Formula  Theory  Remark  Result
amorphous Al0.5Si0.5O0.7N0.7 on monolayer MoSe2  ML-r²SCAN with hybrid band edges  a learned potential made the glass; this method failed a lab check  conduction band offset ΔE$_c$ (positive if lower in MoSe$_2$) 1.69 eV
amorphous Mg$_{0.7}$P$_{0.3}$O$_{1.45}$/ML molybdenum disulfide interface  ML-r²SCAN with hybrid band edges  a learned potential made the glass; this method failed a lab check  conduction band offset ΔE$_c$ (positive if lower in MoS$_2$) 3.48 eV
amorphous Mg$_{0.7}$La$_{0.3}$O$_{1.15}$/4H-SiC interface  ML-r²SCAN with hybrid band edges  a learned potential made the glass; this method failed a lab check  conduction band offset ΔE$_c$ (positive if lower in 4H-SiC) 0.08 eV
amorphous Si0.9Al0.1O1.67N0.19 on GaN  ML-r²SCAN with hybrid band edges  a learned potential made the glass; this method failed a lab check  conduction band offset ΔE$_c$ (positive if lower in GaN) 3.83 eV
amorphous lead dioxide/gallium nitride interface  ML-r²SCAN with hybrid band edges  a learned potential made the glass; this method failed a lab check  conduction band offset ΔE$_c$ (positive if lower in GaN) 0.07 eV
amorphous BYO$_3$/4H-SiC interface  ML-r²SCAN with hybrid band edges  a learned potential made the glass; this method failed a lab check  conduction band offset ΔE$_c$ (positive if lower in 4H-SiC) 1.36 eV
amorphous Tm2O3 on Si  ML-r²SCAN with hybrid band edges  a learned potential made the glass; this method failed a lab check; 4f levels left out  conduction band offset ΔE$_c$ (positive if lower in Si) 1.60 eV
amorphous GeN$_{0.19}$O$_{1.71}$/4H-SiC interface  ML-r²SCAN with hybrid band edges  a learned potential made the glass; this method failed a lab check  conduction band offset ΔE$_c$ (positive if lower in 4H-SiC) -0.15 eV
amorphous Al0.7Zn0.3O1.16N0.13 on 4H-SiC  ML-r²SCAN with hybrid band edges  a learned potential made the glass; this method failed a lab check  conduction band offset ΔE$_c$ (positive if lower in 4H-SiC) -0.05 eV
amorphous germanium dioxide/gallium arsenide interface  ML-r²SCAN with hybrid band edges  a learned potential made the glass; this method failed a lab check  conduction band offset ΔE$_c$ (positive if lower in GaAs) 0.90 eV
amorphous ScPrO$_4$/4H-SiC interface  ML-r²SCAN with hybrid band edges  a learned potential made the glass; this method failed a lab check; 4f levels left out  conduction band offset ΔE$_c$ (positive if lower in 4H-SiC) 0.46 eV
amorphous Ga$_{0.6}$Ta$_{0.4}$O$_{1.9}$/InGaSb$_2$ interface  ML-r²SCAN with hybrid band edges  a learned potential made the glass; this method failed a lab check  conduction band offset ΔE$_c$ (positive if lower in InGaSb$_2$) 2.10 eV